Estimates from a network trained on simulations for real and hypothetical materials (not first-principles results):

We ran ML-r2SCAN on AlO2Rb (R-3m, #166) and found that its mean κ_lat at 300 K with no phonon–isotope scattering (r2SCAN phonon BTE) is 11.8 W m⁻¹ K⁻¹.
When La4SbTe7 (P-4m2, #115) is calculated with ML-r2SCAN+rVV10, the bulk modulus is 59 GPa.